Estimates from a network trained on simulations for possibly hypothetical materials (not calculations)

| compound | symmetry | case | method | remark | result |
|---|---|---|---|---|---|
| NaGaTe2 | I-42d | - | ML-HSE06 hybrid DFT | - | predicted VBM–CBM gap 2.33 eV |
| Sc2MgTiS | Pmn21 | - | ML-r2SCAN meta-GGA | - | G-modulus 41.9 GPa |
| AgMg(110) deposited on rock salt-type BaO(001) | - | - | ML-r²SCAN+rVV10 with HSE06 band edges | - | Φ_Bn 1.02 eV |
| Hf | P63/mmc | dilute limit of O doping | ML-r2SCAN meta-GGA | - | ΔH_sol (elemental solute reference) -2.93 eV |
| BaSiV2O8 | I222 | - | ML-r2SCAN meta-GGA | - | m_h* 4.0 m0 |
| Hf2S(10-12)/Mg3Sb2(10-11) | - | - | ML-r²SCAN+rVV10 with HSE06 band edges | this method failed a lab check | Φ_Bn -0.11 eV |
| Na3As3Se4S2 | Cc | - | ML-r2SCAN meta-GGA | - | ε_∞ (r2SCAN) 6.25 |
| LaTi4Nb4Pt3Au4 | R-3m | - | ML-r2SCAN meta-GGA | - | predicted VBM–CBM gap 0.00 eV |